Machine-learning estimates, not calculations

## trigonal Ti3O(0001)/cubic Cu3Au(100)
estimated r2SCAN+rVV10 results
work of separation per unit area: 4.42 J/m^2

## P63/mmc Co(0001) on Fm-3m SrCl2(111)
estimated r2SCAN+rVV10 results
remark: this method failed a lab check: work of separation
work of separation per unit area: 0.59 J/m^2

## cubic TiRu(110)/rhombohedral CdCN2(11-20)
estimated r2SCAN+rVV10 results
remark: this method failed a lab check: work of separation
work of separation per unit area: 2.14 J/m^2

## tetragonal NiF2(100)/rhombohedral RbSmO2(0001)
estimated r2SCAN+rVV10 results
work of separation per unit area: 0.31 J/m^2

## C2/c Pd5B2(100) on Cmce KO(111)
estimated r2SCAN+rVV10 results
remark: this method failed a lab check: work of separation
work of separation per unit area: 0.76 J/m^2

## cubic Ta3Al2C(110)/fcc Ac(110)
estimated r2SCAN+rVV10 results
work of separation per unit area: 2.46 J/m^2

## tetragonal MoSi2(110)/rhombohedral RbTmS2(0001)
estimated r2SCAN+rVV10 results
remark: this method failed a lab check: work of separation
work of separation per unit area: 0.31 J/m^2

## P42/mnm IrO2(100) on Pm-3m MgAu(111)
estimated r2SCAN+rVV10 results
work of separation per unit area: 2.73 J/m^2

## cubic V3Sn(110)/rhombohedral Pt3Te4(0001)
estimated r2SCAN+rVV10 results
work of separation per unit area: 2.97 J/m^2

## bcc Ta(100)/tetragonal Mo5Ge3(100)
estimated r2SCAN+rVV10 results
work of separation per unit area: 3.34 J/m^2

## C2/m Ni3Sn4(001) on Fm-3m NaI(100)
estimated r2SCAN+rVV10 results
remark: this method failed a lab check: work of separation
work of separation per unit area: 0.34 J/m^2

## hexagonal Ti2InN(0001)/cubic LaMg(100)
estimated r2SCAN+rVV10 results
work of separation per unit area: 2.42 J/m^2

## β-Mo2N(001)/cubic ZrRu(100)
estimated r2SCAN+rVV10 results
work of separation per unit area: 4.07 J/m^2

## L12 Ni3Si(111)/bcc Li(111)
estimated r2SCAN+rVV10 results
work of separation per unit area: 2.21 J/m^2

## hexagonal NbB2(0001)/hexagonal YGa2(0001)
estimated r2SCAN+rVV10 results
work of separation per unit area: 3.83 J/m^2

## R-3m KNdS2(0001) on P42/mnm GeO2(100)
estimated r2SCAN+rVV10 results
work of separation per unit area: 0.33 J/m^2